Machine-learning estimates, not calculations

We ran ML-HSE06 on the Mg_Ga-Zr_Ga pair in wurtzite GaN and found that its fixed-charge binding energy (q = 0) is 0.54 eV.

When the P_Ga-O_i pair in In0.5Ga0.5As, with In and Ga in alternate (001) planes (the real alloy is mostly random) is calculated with ML-predicted HSE06, the pair binding energy (P_Ga(+2) + O_i(0) → P_Ga–O_i(+2)) is 0.28 eV.

When tantalum substituting for boron paired with a copper interstitial in hexagonal BN is calculated with estimated HSE06, the binding energy (Fermi level at mid-gap) is 1.07 eV.

We ran ML-HSE06 on substitutional C on the N sublattice next to In replacing an Al atom in wurtzite AlN and found that its binding energy (attraction positive) for C_N(+1) + In_Al(0) → C_N–In_Al(+1) is 0.32 eV.

We ran surrogate HSE06 on Mo on In's site next to Sc on In's site in c-In2O3 and found that its binding energy with the Fermi level at mid-gap is 0.15 eV.

When an extra K atom between lattice sites adjacent to the V_Si defect in α-quartz SiO2 is calculated with estimated HSE06, the binding energy (positive if they attract) (v_Si(-4) + K_i(+1) → v_Si–K_i(-3)) is 5.21 eV.

We ran surrogate HSE06 on substitutional Ca on the Si site with one Cu atom in an interstitial position as its nearest neighbour in 3C-SiC (space group F-43m) and found that its binding energy (attraction positive) for Ca_Si(-2) + Cu_i(+1) → Ca_Si–Cu_i(-1) is 1.64 eV.

When a V_Hf vacancy beside Y on the Hf site in monoclinic HfO2 is calculated with ML-estimated HSE06, the energy gain upon Y_Hf(-1) + v_Hf(-4) → Y_Hf–v_Hf(-5) is -0.62 eV.

When Al on Si's site next to interstitial N in silicon is calculated with estimated HSE06, the charge-conserving binding energy for Al_Si(-1) + N_i(+1) → Al_Si–N_i(0) is 1.15 eV.

When the F-on-O substitution with Sc occupying one Ga site as its nearest neighbour in beta-Ga2O3 (space group C2/m) is calculated with surrogate HSE06, the binding energy (positive if they attract) (Fermi level at mid-gap) is 0.08 eV.

We ran ML-estimated HSE06 on substitutional Re on the Si site with the Ca_Si substitutional defect as its nearest neighbour in β-Si3N4 and found that its binding energy of the neutral pair is 3.45 eV.

When a nearest-neighbor pair of the aluminum vacancy and substitutional tellurium on the oxygen sublattice in alpha-Al2O3 (space group R-3c) is calculated with estimated HSE06, the pair binding energy at total charge -3 is 1.54 eV.

When the nearest-neighbour configuration of the Sn_Ge substitutional defect and interstitial C in rutile GeO2 (space group P42/mnm) is calculated with ML-predicted HSE06, the binding energy of the neutral pair is 0.21 eV.

When Si on Hf's site next to W on Hf's site in HfSiO4 (space group I41/amd) is calculated with ML-HSE06, the E_B (neutral) is 0.14 eV.

When Ag on Hf's site next to Ga on Zr's site in Hf0.5Zr0.5O2 in hafnia's polar orthorhombic form, with Hf and Zr in alternate (001) planes is calculated with ML-estimated HSE06, the pair binding energy for a Fermi level at the host's own trapped hole's level is 0.69 eV.

When an extra, interstitial Be atom paired with a Cr_i interstitial in germanium is calculated with surrogate HSE06, the binding energy of the complex formed via Be_i(0) + Cr_i(+1) → Be_i–Cr_i(+1) is 0.98 eV.